Values estimated by a neural network for known or invented materials (not simulated directly):

With ML-r²SCAN, we obtain for the cubic LiCoSb(111) surface (space group F-43m) a surface energy of 0.7 J/m2.

Calculations on the (114) surface of Mn2HgCd (space group I4/mmm) with ML-r²SCAN yield a surface energy of 0.9 J/m2.

With ML-r²SCAN, we obtain for the hexagonal RbInS2(0001) surface (space group P63/mmc) a surface energy of 0.4 J/m2.

With ML-r²SCAN, we obtain for the (130) surface of Li2Fe3N3 (space group Cmcm) a surface energy of 1.0 J/m2.

Calculations on the tetragonal Mg3In4Si8Rh3(213) surface (space group I4/mcm) with ML-r²SCAN yield a surface energy of 1.0 J/m2.

Calculations on the (331) surface of RhTaRu2 (space group Fm-3m) with ML-GGA-PBEsol yield a surface energy of 2.8 J/m2.

Calculations on the tetragonal Ag2InAlSe4(110) surface (space group I-4) with ML-r2SCAN+rVV10 yield a surface energy of 0.6 J/m2.

Calculations on the monoclinic Ba2LaNbO6(010) surface (space group C2/m) with ML-r2SCAN+rVV10 yield a surface energy of 1.1 J/m2.

Calculations on the orthorhombic OsBeGe(100) surface (space group Fdd2) with ML-r2SCAN+rVV10 yield a surface energy of 2.4 J/m2.

With ML-r²SCAN, we obtain for the tetragonal Tm4WN4(111) surface (space group P4/nmm) a surface energy of 1.7 J/m2.

Calculations on the trigonal Cr3Ga4O9(21-30) surface (space group P3121) with ML-r²SCAN yield a surface energy of 1.2 J/m2.

With ML-r²SCAN, we obtain for the rhombohedral Y11Mg9Ti12Al3Pt19(0001) surface (space group R-3m) a surface energy of 1.4 J/m2.